Calculated results with some random noise added

{"formula": "monoclinic HfO2", "sg": "P21/c", "case": "1NN complex of Si at a site normally held by Hf with a single Ti atom replacing Hf", "xc": "approximate HSE06", "transition level for 0/-1 relative to the VBM [eV]": 4.4}
{"formula": "alpha-Al2O3", "sg": "R-3c", "case": "1NN complex of the H_i defect with the Al vacancy", "xc": "approximate HSE06", "location of ε(0/-1) above the valence band edge [eV]": 1.64}
{"formula": "cubic diamond (C)", "case": "extra H atom between lattice sites paired with N substituting for C at nearest-neighbour distance", "xc": "approximate HSE06", "binding energy with pair and constituents neutral [eV]": 4.15}
{"formula": "wurtzite AlN", "case": "Mg in place of one Al atom beside Ga substituting for Al", "xc": "approximate HSE06", "energy lowering upon pairing, Ga_Al(0) + Mg_Al(-1) → Ga_Al–Mg_Al(-1) [eV]": 0.07}
{"formula": "hexagonal La2O3", "sg": "P-3m1", "case": "nearest-neighbour pair of substitutional Al on the La site and Al occupying one La site", "xc": "approximate HSE06", "transition level below conduction band (+1/0) [eV]": 4.32}
{"formula": "monoclinic Ga2O3", "case": "Li on Ga's site next to N on O's site", "xc": "approximate HSE06", "binding energy with pair and constituents neutral [eV]": 2.38}
{"formula": "4H-SiC", "case": "Si vacancy paired with Mg occupying one Si site at nearest-neighbour distance", "xc": "approximate HSE06", "remark": "Mg_Si–v_Si(-2) can rearrange into a lower defect; Mg_Si–v_Si can rearrange into a lower defect; v_Si can rearrange into a lower defect", "stabilization energy of the pair in Mg_Si(-2) + v_Si(0) → Mg_Si–v_Si(-2) [eV]": -0.18}
{"formula": "ZrO2", "sg": "P21/c", "case": "interstitial Ru atoms carrying total charge +1, monoclinic, unpaired electrons: 1", "xc": "approximate HSE06", "kinetic barrier to long-range diffusion (within the (1 0 0) plane) [eV]": 2.74}